Approximate values: calculated results with some random noise added.

For the upper-bound estimate of the three-dimensional migration energy barrier for platinum hopping between interstitial positions in tetragonal titania (P4_2/mnm, rutile, doubly positive), the approximate r²SCAN value is about 1.5 eV.
For gallium hopping between interstitial positions in hexagonal carborundum (P6_3mc, 4H, triply positive), we find the approximate r²SCAN upper-bound estimate of the three-dimensional migration energy barrier to be 3.04 eV.
At the approximate r²SCAN level, the upper-bound estimate of the three-dimensional migration energy barrier for zinc hopping between interstitial positions in orthorhombic yttrium trifluoride (Pnma, orthorhombic, net charge 0) is about 1.0 eV.
Result for aluminum hopping between interstitial positions in tetragonal hafnium orthosilicate (I4_1/amd, zircon-type, triply positive), approximate r²SCAN level, upper-bound estimate of the three-dimensional migration energy barrier: about 1.58 eV.
This section concerns Pd migration by the interstitial mechanism in HfZrO4 (Pc, ordered ferroelectric, charge +2), whose activation barrier for migration along the (0 1 0) plane (upper bound) in approximate r²SCAN is 1.79 eV.
Within approximate r²SCAN, the activation barrier for migration along the (0 1 0) plane (upper bound) for migration of the C_O–V_O pair in orthorhombic hafnium dioxide (Pca2_1, polar orthorhombic, net charge 0) comes to 1.6 eV.
Evaluating the upper-bound estimate of the three-dimensional migration energy barrier for iron hopping between interstitial positions in orthorhombic yttrium trifluoride (Pnma, orthorhombic, triply positive, unpaired electrons: 5) with approximate r²SCAN gives about 2.14 eV.
Applied to gold hopping between interstitial positions in monoclinic aluminium oxide (C2/m, θ-phase, singly negative) (remark: In r2SCAN a form with the displaced host atom further from the guest, or the host further rearranged, lies up to 0.5 eV below the lowest compact form), approximate r²SCAN gives the upper-bound estimate of the three-dimensional migration energy barrier as about 3.51 eV.
For ruthenium hopping between interstitial positions in aluminium nitride (singly positive, unpaired electrons: 1) (remark: r2SCAN's barrier changed by +0.38 eV from the smaller supercell to the larger, so it may not be converged in the cell's size; The lowest form's or the saddle's largest moves, in the smaller cell and then in HSE06, add up to over 0.8 Å, so HSE06's value is less sure), the upper-bound estimate of the three-dimensional migration energy barrier at the approximate r²SCAN level of theory is 2.28 eV.
Turning to silver hopping between interstitial positions in rhombohedral lithium metatantalate (R3c, rhombohedral, doubly positive, unpaired electrons: 1), the approximate r²SCAN upper-bound estimate of the three-dimensional migration energy barrier amounts to 2.08 eV.
Based on approximate r²SCAN, the upper-bound estimate of the three-dimensional migration energy barrier for zirconium hopping between interstitial positions in hexagonal carborundum (P6_3mc, 4H, net charge +4) is estimated at 3.4 eV.
Approximate r²SCAN puts the upper-bound estimate of the three-dimensional migration energy barrier for zirconium hopping between interstitial positions in trigonal germanium oxide (P3_121, α-quartz, net charge +4) at about 1.54 eV.
Q: What is the approximate r²SCAN upper-bound estimate of the three-dimensional migration energy barrier for La migration by the interstitial mechanism in HfO2 (Pca21, polar orthorhombic, charge +3) (remark: In r2SCAN a form with the displaced host atom further from the guest, or the host further rearranged, lies up to 0.3 eV below the lowest compact form; The r2SCAN search in 96 sites also met a path whose top is at only about 2.9 eV)? A: 4.7 eV.
Within approximate r²SCAN, the upper-bound estimate of the three-dimensional migration energy barrier for migration of the Sn_Ge–V_Ge pair in tetragonal germanium oxide (P4_2/mnm, rutile, net charge -4) comes to 2.9 eV.
Within approximate r²SCAN, the upper-bound estimate of the three-dimensional migration energy barrier for calcium hopping between interstitial positions in tetragonal zirconium orthosilicate (I4_1/amd, zircon-type, doubly positive) comes to 2.02 eV.
Q: What is the approximate r²SCAN upper-bound estimate of the three-dimensional migration energy barrier for titanium hopping between interstitial positions in monoclinic indium gallium zinc oxide (P2/m, ordered crystalline, net charge +4) (remark: In r2SCAN a form with the displaced host atom further from the guest, or the host further rearranged, lies up to 0.9 eV below the lowest compact form)? A: 2.7 eV.
For the activation barrier for migration along the (2 0 -1) plane (upper bound) of Mn migration by the interstitial mechanism in Ga2O3 (C2/m, β-phase, charge +2, unpaired electrons: 5), approximate r²SCAN yields 0.97 eV.
